Estimated by a model fitted to DFT

Compound; Space group; Case; Method; Remark; Result
zinc-blende GaAs; -; complex of Cl in place of one As atom and a Te_As substitution; ML-HSE06; -; binding energy of the neutral pair 0.3 eV
polar orthorhombic HfO2; -; F_O-Ni_i complex; ML-HSE06; -; neutral complex dissociation energy 0.8 eV
ZB InP; -; F interstitial beside B at an In site; surrogate HSE06; shallow levels aren't counted; ε(0/-1) measured down from the conduction band edge 0.8 eV
crystalline InGaZnO4, with Ga and Zn ordered in rows; -; nearest-neighbour pair of a single Si atom replacing Ga and Be occupying one In site; surrogate HSE06; shallow levels aren't counted; thermodynamic charge transition level (+1/0) from the valence band 0.53 eV
zinc-blende BAs; -; complex of the As_B substitutional defect and the Cu_i defect at nearest-neighbour separation; ML-estimated HSE06; shallow levels aren't counted; transition level above valence band (+1/0) 1.52 eV
wurtzite GaN; -; Be on the Ga site next to a Te_N substitution; ML-predicted HSE06; -; binding energy (Fermi level at the valence band's top) 2.19 eV
α-quartz SiO2; P3221; complex of a Ga_O substitution and a H_i interstitial; surrogate HSE06; shallow levels aren't counted; transition level for +1/0 relative to the VBM 2.53 eV
monoclinic ZrO2; -; nearest-neighbour configuration of Ba occupying one Zr site and the Ge-on-Zr substitution; ML-HSE06; shallow levels aren't counted; thermodynamic charge transition level (-2/-4) from the valence band 4.3 eV
4H-SiC; -; Sc_Si-Li_i pair; ML-HSE06; -; charge-conserving binding energy for Sc_Si(0) + Li_i(+1) → Sc_Si–Li_i(+1) 0.65 eV
ZrN; Fm-3m; Hf_Zr + V_Zr complex, rock-salt; ML-predicted r2SCAN; -; diffusion barrier 4.3 eV
zinc-blende GaP; -; Lu_Ga-V_P complex; ML-estimated HSE06; -; stabilization energy of the pair in Lu_Ga(0) + v_P(-2) → Lu_Ga–v_P(-2) 1.08 eV
HfSiO4; I41/amd; S on O's site next to interstitial vanadium (V, which isn't a vacancy); estimated HSE06; -; pairing energy (energy cost of separating the pair) for S_O⁰ + vanadiumᵢ³⁺ → (S_O-vanadiumᵢ)³⁺ 0.56 eV
periclase (MgO); -; 1NN complex of substitutional Cl on the O site with the Nb_Mg substitutional defect; surrogate HSE06; -; complex binding energy, Cl_O(+1) + Nb_Mg(0) + 2 e⁻ → Cl_O–Nb_Mg(-1) 0.81 eV
β-Ga2O3; -; Ta on the Ga sublattice and the F_O substitutional defect side by side; estimated HSE06; shallow levels aren't counted; ε(+3/+2) above the valence band maximum 2.86 eV
bixbyite In2O3; -; Fe on In's site next to S on O's site; ML-predicted HSE06; -; binding energy (positive if they attract) (Fermi level at mid-gap) 0.63 eV
beta-Si3N4; -; Lu_Si substitution paired with S on the N site; ML-HSE06; -; binding energy of the pair in charge state 0 0.89 eV
diamond cubic Si; Fd-3m; Se on Si's site next to interstitial vanadium (V, which isn't a vacancy); estimated HSE06 hybrid DFT; -; Eb (isolated defects minus complex) for neutral pair from neutral constituents 1.23 eV
cubic Y2O3; Ia-3; F replacing an O atom paired with a C_i interstitial; ML-predicted HSE06; -; complex binding energy, F_O(+1) + C_i(-1) → F_O–C_i(0) 0.66 eV
wurtzite ZnO; P63mc; complex of interstitial Li and one C atom in an interstitial position at nearest-neighbour separation; ML-HSE06; shallow levels aren't counted; ε(+3/+2) − E_V 0.55 eV
bulk 2H-MoS2; -; complex of bromine at a sulfur site and interstitial chromium; surrogate HSE06; shallow levels aren't counted; ε(+3/+2) referenced to the valence band edge 0.32 eV
wurtzite AlN; P63mc; Mn-on-Al substitution in the first coordination shell of the Ti-on-Al substitution; ML-predicted HSE06; -; binding energy (positive if they attract) (between neutral defects) 2.04 eV
Al2O3; R-3c; Mn hopping via vacancies, corundum, on Al's site, paired with a vacancy of Al, charge -3; ML-predicted r2SCAN; -; kinetic barrier to long-range diffusion 2.51 eV
zinc-blende AlAs; -; Be_Al-Cl_As complex; ML-estimated HSE06; -; Fermi-level-dependent binding energy at the conduction band's bottom 0.54 eV
quartz-type GeO2; -; nearest-neighbour pair of Cu at an interstitial site and Ni at an interstitial site; ML-HSE06; -; neutral-state association energy 0.61 eV
cubic Sc₂O₃; Ia3̄; defect pair of scandium-site strontium and a vanadium interstitial defect; estimated HSE06 hybrid DFT; -; association energy (positive if bound) for Sr_{Sc}[−] + vanadiumᵢ[+] ⇌ (Sr_{Sc}-vanadiumᵢ)[0] 0.49 eV
anatase TiO2; -; Y occupying one Ti site and the Na-on-Ti substitution side by side; ML-predicted HSE06; -; binding energy of the complex formed via Na_Ti(-3) + Y_Ti(-1) → Na_Ti–Y_Ti(-4) -0.29 eV
C; Fd-3m; mobile interstitial O, q = -2, diamond-cubic; ML-estimated r2SCAN; -; diffusion barrier 3.09 eV
HfZrO4; Pc; 1NN complex of a single Cd atom replacing Zr with the Ga-on-Zr substitution, an ordered alloy; ML-estimated HSE06; -; charge-neutral pair binding energy 0.8 eV
SiGe, ordered as zinc blende (the real alloy is random); -; B substituting for Si in the first coordination shell of the Ag_Ge substitutional defect; surrogate HSE06; -; binding energy (positive if they attract) (Fermi level at mid-gap) 0.15 eV
ZrSiO4; I41/amd; extra K atom between lattice sites next to As substituting for O; ML-predicted HSE06; -; pair binding energy at total charge +2 0.14 eV
fluorite CaF2; -; nearest-neighbor pair of Zn substituting for Ca and a S atom occupying a F site; estimated HSE06; shallow levels aren't counted; transition level below conduction band (0/-1) 4.99 eV
h-BN; P63/mmc; N on B's site next to a vacancy of N; ML-predicted HSE06; shallow levels aren't counted; +1/0 ionization level above the VBM 2.68 eV